| compound | space group | method | hole mass [m_e] |
|---|---|---|---|
| Cs2PbZn2Se4 | C2/m | ML-r²SCAN+rVV10 | 1.0 |